Machine-learning estimates, not calculations

crystal, space group, system, functional, remark, result
"hafnon, HfSiO4", -, Si at a site normally held by Hf paired with Ba substituting for Si at nearest-neighbour distance, surrogate HSE06, -, "complex binding energy, Ba_Si(+1) + Si_Hf(0) → Ba_Si–Si_Hf(+1) 2.31 eV"
4H-SiC, -, interstitial N atom adjacent to the B_C substitutional defect, ML-predicted HSE06, shallow levels aren't counted, +2/+1 ionization level above the VBM 0.99 eV
bulk 2H-WSe2, -, In atom occupying a W site next to Sc at a W site, ML-HSE06, -, binding energy at E_F = the valence band's top 0.79 eV
CuAu-I ordered InGaAs2, P-4m2, "Sb occupying one Ga site immediately neighbouring the As_i defect, an ordered alloy", estimated HSE06, shallow levels aren't counted, "+3/+2 level, VBM-referenced 0.27 eV"
AlN, P63mc, "+1 state of Hf_i, wurtzite", surrogate HSE06, -, migration barrier 1.66 eV
beta-Si3N4, P63/m, complex of Hf replacing a Si atom and a Mn_i interstitial, ML-estimated HSE06, -, binding energy of the complex formed via Hf_Si(-2) + Mn_i(-1) → Hf_Si–Mn_i(-3) 0.31 eV
diamond cubic Si, Fd-3m, nearest-neighbour pair of the Au_Si substitutional defect and substitutional Al on the Si site, estimated HSE06, -, complex binding energy for total charge -1 0.71 eV
monoclinic HfO2, P21/c, Fe_Hf-S_O complex, ML-HSE06, -, binding energy (positive if they attract) (between neutral defects) 1.97 eV
zinc-blende GaAs, F-43m, Nb substituting for Ga beside an Ag atom occupying a Ga site, ML-predicted HSE06, shallow levels aren't counted, E(+1/0) − E_VBM 0.17 eV
bixbyite In2O3, -, complex of a N_O substitution and interstitial Cl, ML-predicted HSE06, -, defect-pair binding energy for N_O(+3) + Cl_i(+1) → N_O–Cl_i(+4) -0.8 eV
bixbyite Sc2O3, -, "Cl in place of one O atom next to an extra, interstitial Cl atom", ML-predicted HSE06, shallow levels aren't counted, energy of the +2/+1 transition below the conduction band bottom 2.96 eV
2H-MoS2, P63/mmc, Sr occupying one Mo site as a nearest neighbour of a single F atom replacing S, surrogate HSE06, shallow levels aren't counted, thermodynamic charge transition level (-1/-2) from the valence band 1.38 eV
alpha-quartz GeO2, -, Cd on the Ge sublattice directly beside a single Cr interstitial, ML-HSE06, -, defect-pair binding energy for Cd_Ge(-1) + Cr_i(+2) → Cd_Ge–Cr_i(+1) 2.97 eV
bixbyite Y2O3, -, Li on Y's site next to interstitial C, surrogate HSE06, shallow levels aren't counted, E_C − ε(-1/-2) 1.9 eV
baddeleyite (ZrO2), -, 1NN complex of a single Y atom replacing Zr with an interstitial Co atom, surrogate HSE06, -, binding energy for all-neutral constituents 3.89 eV
"Hf0.5Zr0.5O2 in hafnia's polar orthorhombic form, with Hf and Zr in alternate (001) planes", -, P at an O site beside a Na atom occupying a Hf site, ML-predicted HSE06, -, pair binding energy (Na_Hf(-3) + P_O(-1) → Na_Hf–P_O(-4)) -0.43 eV